* Si0.76Zr0.14W0.1O2.1 glass: ML-r²SCAN+rVV10 (remark: a learned potential made the glass) Young's modulus (Y) 60 GPa